Predictions of a model fitted to DFT for known or invented materials (not simulated directly).

ML-r2SCAN run on a-HfO2 covered by BaNi (remark: a learned potential made the glass; this method failed a lab check) finished: EWF = 3.30 eV
ML-r2SCAN run on a-Al2O3 covered by Pb3Y (remark: a learned potential made the glass; this method failed a lab check) finished: EWF = 3.78 eV
ML-r2SCAN run on a-SiO2 covered by Mo3Mg (remark: a learned potential made the glass; this method failed a lab check) finished: EWF = 3.47 eV
ML-r2SCAN run on a-HfO2 covered by IrSi, with 4.5 O/nm² at the interface (remark: a learned potential made the glass; this method failed a lab check) finished: EWF = 4.54 eV
ML-r2SCAN run on a-SiO2 covered by Lu3Ni (remark: a learned potential made the glass; this method failed a lab check) finished: EWF = 3.27 eV
ML-r2SCAN run on a-HfO2 covered by CrMn (remark: a learned potential made the glass; this method failed a lab check) finished: EWF = 3.99 eV
ML-r2SCAN run on a-SiO2 covered by RhTa (remark: a learned potential made the glass; this method failed a lab check) finished: EWF = 4.18 eV
ML-r2SCAN run on a-SiO2 covered by W3Ni (remark: a learned potential made the glass; this method failed a lab check) finished: EWF = 4.24 eV
ML-r2SCAN run on a-ZrO2 covered by crystalline WZn (remark: a learned potential made the glass; this method failed a lab check) finished: EWF = 3.85 eV
ML-r2SCAN run on crystalline AuTl on amorphous Al2O3 with 7 O/nm² between them (remark: a learned potential made the glass; this method failed a lab check) finished: EWF = 5.71 eV
ML-r2SCAN run on a-HfO2 covered by Pb3Os (remark: a learned potential made the glass; this method failed a lab check) finished: EWF = 4.14 eV
ML-r2SCAN run on a-SiO2 covered by AlLa (remark: a learned potential made the glass; this method failed a lab check) finished: EWF = 3.09 eV
ML-r2SCAN run on a-HfSiO4 covered by largely disordered CdTa (remark: a learned potential made the glass; this method failed a lab check) finished: EWF = 3.96 eV
ML-r2SCAN run on a-ZrO2 covered by largely disordered Sc3W, with 4.5 O/nm² at the interface (remark: a learned potential made the glass; this method failed a lab check) finished: EWF = 3.46 eV
ML-r2SCAN run on Pt3Sc on amorphous SiO2 (remark: a learned potential made the glass; this method failed a lab check) finished: EWF = 4.44 eV
ML-r2SCAN run on a-SiO2 covered by Nb3Ba (remark: a learned potential made the glass; this method failed a lab check) finished: EWF = 2.89 eV